Machine-learning estimates, not calculations

[ML-r2SCAN+rVV10] I-4 Ni3P(110) on P6/mmm NbAu2(11-20): work of separation = 3.17 J m-2
[ML-r2SCAN+rVV10] tetragonal iron platinum (001) with an orthorhombic Ru4Si3(001) overlayer: work of separation = 4.11 J m-2
[ML-r2SCAN+rVV10] I4/mmm VNi3(101) on Cmcm Ta3N5(001) (remark: this method failed a lab check: work of separation): work of separation = 3.64 J m-2
[ML-r2SCAN+rVV10] Fm-3m Au(110) on Pm-3n V3Ge(110): work of separation = 4.23 J m-2
[ML-r2SCAN+rVV10] I4/mcm Co2B(101) on I-43d Y2C3(110): work of separation = 2.88 J m-2
[ML-r2SCAN+rVV10] orthorhombic magnesium germanium nitride (100) with an orthorhombic SrSn(010) overlayer (remark: this method failed a lab check: work of separation): work of separation = 1.53 J m-2
[ML-r2SCAN+rVV10] α-B6O(01-12) with a cubic LaNi2(100) overlayer (remark: this method failed a lab check: work of separation): work of separation = 3.84 J m-2
[ML-r2SCAN+rVV10] I4/mmm In(110) on Pm-3m ThTe(111): work of separation = 1.93 J m-2
[ML-r2SCAN+rVV10] tetragonal tin(100) with a CsCl-type YAg(110) overlayer: work of separation = 2.04 J m-2
[ML-r2SCAN+rVV10] tetragonal BaNb4O6(100) with a monoclinic Pt6Si5(001) overlayer: work of separation = 2.84 J m-2
[ML-r2SCAN+rVV10] 4H-CdBr2(0001) with a titanium disilicide (001) (Cmcm) overlayer (remark: this method failed a lab check: work of separation): work of separation = 0.3 J m-2
[ML-r2SCAN+rVV10] hexagonal Mo2GaC(0001) with a cubic Mo3Ge(100) overlayer: work of separation = 4.68 J m-2
[ML-r2SCAN+rVV10] C54 RuAl2(001) with a trigonal zirconium ditelluride (0001) overlayer (remark: this method failed a lab check: work of separation): work of separation = 0.8 J m-2
[ML-r2SCAN+rVV10] face-centered cubic aluminum(111) with a B2 TmTl(100) overlayer: work of separation = 2.27 J m-2
[ML-r2SCAN+rVV10] Pmmn Ag3Sn(100) on Pm-3m FeRh(100): work of separation = 2.73 J m-2
[ML-r2SCAN+rVV10] orthorhombic dicalcium stannide (100) with a titanium disilicide (010) (Cmcm) overlayer (remark: this method failed a lab check: work of separation): work of separation = 1.43 J m-2